# ML estimates for possibly hypothetical materials

amorphous Ge27La13As49S11; ML-r2SCAN (remark: a learned potential made the glass); static dielectric constant ε0 20.9
amorphous (SiO2)0.81(HfO2)0.12(CaO)0.07; ML-r2SCAN (remark: a learned potential made the glass); static dielectric constant ε0 5.36
amorphous Ge42Te34Se24; ML-r2SCAN (remark: a learned potential made the glass); static dielectric constant ε0 21.6
amorphous (Ta2O5)0.69(Y2O3)0.31; ML-r2SCAN (remark: a learned potential made the glass); static dielectric constant ε0 18.8
amorphous Hf0.91Si0.09O0.44N1.04; ML-r2SCAN (remark: a learned potential made the glass); static dielectric constant ε0 24.5
amorphous Si42Mn36W22 oxide; ML-r2SCAN (remark: a learned potential made the glass); static dielectric constant ε0 8.0
amorphous Sr32Sb22Se46 (at.%); ML-r2SCAN (remark: a learned potential made the glass); static dielectric constant ε0 20.2
amorphous Si0.53Al0.3B0.17O0.54N0.81; ML-r2SCAN (remark: a learned potential made the glass); static dielectric constant ε0 7.5
amorphous (SiO2)0.78(P2O5)0.22; ML-r2SCAN (remark: a learned potential made the glass); static dielectric constant ε0 4.20
amorphous Ca81Y12N7 (at.%, ρ = 2.417 g/cm³); ML-r2SCAN (remark: a learned potential made the glass); static dielectric constant ε0 14.4
amorphous (SiO2)0.939(GeO2)0.041(Bi2O3)0.02; ML-r2SCAN (remark: a learned potential made the glass); static dielectric constant ε0 4.12
amorphous As59B41 at 2.048 g/cm³; ML-r2SCAN (remark: a learned potential made the glass); static dielectric constant ε0 15.5
amorphous (SiO2)0.802(Y2O3)0.108(Al2O3)0.048(La2O3)0.042; ML-r2SCAN (remark: a learned potential made the glass); static dielectric constant ε0 7.6
amorphous Fe oxynitride with 39% N; ML-r2SCAN (remark: a learned potential made the glass); static dielectric constant ε0 17.0
glassy 68.4ZrO₂·19.7Al₂O₃·11.8Ta₂O₅; ML-r2SCAN (remark: a learned potential made the glass); static dielectric constant ε0 18.5
amorphous Ge14Se43As33Te10; ML-r2SCAN (remark: a learned potential made the glass); static dielectric constant ε0 11.7
amorphous In2O3–SnO2–ZnO (41.8 mol% In2O3, 31.2 mol% SnO2, 27 mol% ZnO); ML-r2SCAN (remark: a learned potential made the glass); static dielectric constant ε0 15.6
amorphous Zr0.68Al0.15Hf0.13Si0.04O1.19N0.49; ML-r2SCAN (remark: a learned potential made the glass); static dielectric constant ε0 23.5
amorphous (Ta2O5)0.726(Al2O3)0.16(SiO2)0.113; ML-r2SCAN (remark: a learned potential made the glass); static dielectric constant ε0 14.5
amorphous (TeO2)0.58(GeO2)0.34(ZnO)0.08; ML-r2SCAN (remark: a learned potential made the glass); static dielectric constant ε0 14.7
glassy 87.6SiO₂·7.3Al₂O₃·5.1Na₂O; ML-r2SCAN (remark: a learned potential made the glass); static dielectric constant ε0 4.54
amorphous Si0.41Ca0.24B0.23Al0.12O1.36N0.15; ML-r2SCAN (remark: a learned potential made the glass); static dielectric constant ε0 6.90
amorphous W32Sb13O12H43 (at.%, ρ = 2.336 g/cm³); ML-r2SCAN (remark: a learned potential made the glass); static dielectric constant ε0 15.8
glassy 31.6Ga₂O₃·56.6ZnO·11.8HfO₂; ML-r2SCAN (remark: a learned potential made the glass); static dielectric constant ε0 12.9
amorphous Ca34Te15Se51 (at.%); ML-r2SCAN (remark: a learned potential made the glass); static dielectric constant ε0 16.9
amorphous Te80Al20; ML-r2SCAN (remark: a learned potential made the glass); static dielectric constant ε0 23.4
amorphous Sn65Al14As11Ga10 oxide; ML-r2SCAN (remark: a learned potential made the glass); static dielectric constant ε0 13.2
amorphous Ta38Zr34B28 oxide; ML-r2SCAN (remark: a learned potential made the glass); static dielectric constant ε0 15.4
amorphous Hf49Ta30Ge21 oxide; ML-r2SCAN (remark: a learned potential made the glass); static dielectric constant ε0 15.4
amorphous (ZnO)0.55(Al2O3)0.17(TiO2)0.281; ML-r2SCAN (remark: a learned potential made the glass); static dielectric constant ε0 14.6
amorphous Si73C23N4 (ρ = 2.515 g/cm³); ML-r2SCAN (remark: a learned potential made the glass); static dielectric constant ε0 17.2
amorphous Ge41Te44Se15 (at.%); ML-r2SCAN (remark: a learned potential made the glass); static dielectric constant ε0 24.0